However they are worded, all statements below give machine-learned estimates of the named method's results, not calculations or measurements. Some random noise has been added.

For the Sn_Si substitutional defect at the interface of Pd5B2 on Si(100) (remark: an idealized interface), estimated DFT (r2SCAN) gives the bulk-to-interface segregation energy as about -0.7 eV.
In the case of interstitial O sitting between the ZrPt3 film and the Si(111) surface (remark: an idealized interface), the segregation energy (energy change on moving the dopant from inside the semiconductor to its most stable interface site) from estimated DFT (r2SCAN) is -1.2 eV.
The estimated hybrid DFT (HSE06) value of the binding energy (positive if they attract) (between neutral defects) for a complex of Co in an interstitial position and As incorporated on the Ti sublattice (Coᵢ–As_Ti) in anatase (TiO₂) is 0.3 eV.
For the Mo_i defect sitting between the Ru film and the SiGe(110) surface (remark: an idealized interface), the estimated DFT (r2SCAN) interfacial segregation energy is about -2.73 eV.
System: an overlayer of Cu3Au(111) on VB(101) with 3.0e14 atoms/cm² of Cr at the buried interface (remark: not checked against measurements); functional: estimated DFT (r2SCAN); work of separation after relaxation: 3.28 J/m2.
The estimated hybrid DFT (HSE06) functional places the E_bind for neutral defects (energy released on pairing) for H on a lattice site complexed with W on a lattice site (H(Ge)–W(Ge)) in diamond-cubic Ge (Fd3̄m, no. 227) at about 1.99 eV.
With the estimated DFT (r2SCAN) functional, the interface segregation energy (referenced to the dopant inside the semiconductor, negative if the best interface site attracts it) for interstitial Na at an interface site in the Pd2Ge/Si(111) stack (remark: an idealized interface) works out to -0.8 eV.
The estimated DFT (r2SCAN) number for the interface segregation energy (lowest-energy interface site minus semiconductor bulk site) of the Ag_i defect at the buried interface of Cr-covered Si(100) (remark: an idealized interface) is -1.2 eV.
The film-substrate work of separation (including relaxation, with the impurity remaining on the surface where it is more stable) obtained with estimated r2SCAN+rVV10 for the Ir(001)-on-corundum-structured Ga2O3(11-20) interface carrying B impurities at 1.2e15 cm⁻² (remark: this method failed a lab check: a work of adhesion's change between two substrates) is about 2.77 J/m2.
With estimated DFT (r2SCAN), the relaxed work of separation (cost per unit area of detaching the film, with the impurity on the more favourable face) for Mg(0001) on Sc2O3(110) with 3/4 ML of B between them (remark: not checked against measurements) is 1.1 J/m2.
For an arsenic atom occupying an oxygen lattice site next to a missing indium atom in bixbyite indium(III) oxide (Ia-3), we find the estimated hybrid DFT (HSE06) binding energy (positive if they attract) (between neutral defects) to be 6.4 eV.
With exchange and correlation described by estimated r2SCAN+rVV10, the relaxed separation work (lower of the values for leaving the impurity on the film or on the substrate) for an overlayer of Ru(0001) on SrO(110) with 10.7 atoms of Cl per square nanometre at the buried interface (remark: this method failed a lab check: a work of adhesion's change between two substrates) is 1.0 J/m2.
In estimated hybrid DFT (HSE06), the binding energy (positive if they attract) (between neutral defects) associated with C on Si's site next to Mg on Ge's site in zinc-blende SiGe (F-43m, an ordered alloy) is 0.9 eV.
Estimated hybrid DFT (HSE06) predicts the binding energy E_b for neutral defects (energy released on pairing) for the complex formed by a scandium substitutional on silicon and niobium in an interstitial position (Sc_Si–Nb_i) in quartz (silicon dioxide) (P3221) to be 7.1 eV.
Within estimated DFT (r2SCAN), the segregation energy (energy change on moving the dopant from inside the semiconductor to its most stable interface site) for interstitial W located at the Ge(111)/Ag (fcc) boundary (remark: an idealized interface) comes to -1.68 eV.
